Crystal, Space group, Functional, Result
In2Lu5Te2, Cmce, ML-r2SCAN+rVV10, ħω_p 1.8 eV
Ca4Ga3In6Pt4Sr3, R3m, ML-r²SCAN, ħω_p 2.8 eV
Al3Co3Pd4Rh8, F-43m, ML-r²SCAN, ħω_p 3.7 eV
CaY2Al, I41/amd, ML-r²SCAN, ħω_p 1.9 eV
ordered Ba0.5Ca0.5Zr2, Immm, ML-r²SCAN, ħω_p 2.5 eV
C3Ca4, C2/m, "ML-r2SCAN, from the Fermi surface", average plasma frequency ω_p 2.2 eV
Ga4Mg2Sr, C2/m, ML-r²SCAN, ħω_p 4.4 eV
MgNb6Pt4, I-42m, ML-r²SCAN, ħω_p 2.8 eV
PrRhAl, Pnma, ML-r²SCAN, ħω_p 3.3 eV
inverse Heusler Fe2GaNi, -, ML-r²SCAN, ħω_p 6.5 eV
Fe3Mn2Pr5, P-42m, ML-r²SCAN, ħω_p 1.6 eV
BaCu3Ge8Sb8, P1, ML-r2SCAN+rVV10, ħω_p 2.0 eV